Values estimated by a neural network for known or invented materials:

When melt-quenched amorphous Se17S83 (at.%) is calculated with ML-r2SCAN with HSE06's shift (remark: a learned potential made the glass; this method failed a lab check), the predicted E_Tauc is 2.28 eV. We ran ML-DD-RSH-CAM on interstitial N in BN in P63mc (remark: further charges may be stable) and found that its transition level ε(0/-1) measured from the VBM is 3.70 eV. We ran ML-r2SCAN with HSE06 band edges on Li substituting for Zn in Nb2ZnBa3O9 in P-3m1 (in the growth limit that most favours this defect) (remark: further charges may be stable) and found that its formation energy (EF = Eg/2) is -0.33 eV. We ran ML-r²SCAN on melt-quenched amorphous (Al2O3)0.527(HfO2)0.473 (remark: a learned potential made the glass) and found that its static dielectric constant ε0 is 11.9. When YSeF(112) in P4/nmm (from the bulk band edges) is calculated with ML-r²SCAN, the IP is 5.25 eV. We ran ML-r²SCAN on Cs3Ba2PaO6 in P212121 and found that its me* is 1.16 m_e. We ran ML-r²SCAN on the (11-22) surface of Pd2HfSn in P63/mmc and found that its work function Φ is 4.13 eV. We ran ML-HSE06 + SOC on the CdSe0.625Te0.375–InP heterointerface, coherently strained to (001)-oriented InP (remark: this method failed a lab check) and found that its valence band offset (first layer relative to the second layer) is 0.27 eV.